This document contains no calculations or measurements, only machine-learned estimates of what each named method would give. Some random noise has been added.

When the Rh(111)-on-rock salt-type MgO(110) interface carrying 4.0e14 atoms/cm² of O (remark: this method failed a lab check: a work of adhesion's change between two substrates) is treated with ML-r²SCAN+rVV10, the work of separation after relaxation is about 1.9 J/m^2.
System: Sb(0001)/matlockite-type LaOBr(001) with 2.9 Mn atoms per square nanometre between film and substrate (remark: this method failed a lab check: a work of adhesion's change between two substrates); functional: ML-r²SCAN+rVV10; relaxed work of separation: 0.3 J/m^2.
Estimated segregation energy per atom (most stable interface position minus a position inside the semiconductor) for interstitial Mo at the interface between Tl and Ge(001) (remark: an idealized interface) (ML-r2SCAN): -1.16 eV.
Property: trap binding energy (last interstitial only, all species neutral, positive if trapped); system: a single Mn interstitial bound to a dopant-vacancy complex of composition PV in silicon-I; ML-HSE06 value: 3.59 eV.
ML-HSE06 predicts the incremental interstitial binding energy for the defect in Ge (germanium) made by adding the C interstitial to a vacancy whose nearest neighbours include four Te (remark: all defects neutral) to be 0.7 eV.
System: Os(0001)/Fe2P-type Pd2Si(11-21) with S at 0.88 monolayer coverage between film and substrate (remark: this method has passed no lab check, and failed one on pairs that react); functional: ML-r²SCAN+rVV10; relaxed work of adhesion: 1.84 J/m^2.
System: interstitial Au next to interstitial Mn in zinc-blende CdTe (F-43m); functional: ML-HSE06; binding energy (positive if they attract) (between neutral defects): 1.4 eV.
The short answer is that the ML-r2SCAN segregation energy (best interface site versus semiconductor bulk, negative values favour pile-up) for the Ni/Si(001) heterointerface hosting a single N interstitial (remark: an idealized interface) is -1.60 eV.
With exchange and correlation described by ML-r2SCAN, the work of separation after relaxation for an interface holding 1.3e15 C atoms per square centimetre between Cu(111) and Ti-terminated 211 MAX-type Ti2SC(0001) (remark: not checked against measurements) is 1.4 J/m^2.
The entry for Cr(110) on rhombohedral oxyfluoride-type YOF(0001) with B impurities at 9.1e14 cm⁻² where the two meet (remark: this method failed a lab check: a work of adhesion's change between two substrates) records the ML-r²SCAN+rVV10 relaxed work of separation (impurity left on the energetically preferred surface) as about 0.60 J/m^2.
In ML-r²SCAN+rVV10, the interfacial work of separation associated with the Pt3Sn(111)/O-terminated delafossite-type PdCoO2(0001) junction incorporating O at 3/4 monolayer coverage (remark: this method has passed no lab check, and failed one on pairs that react) is 1.6 J/m^2.
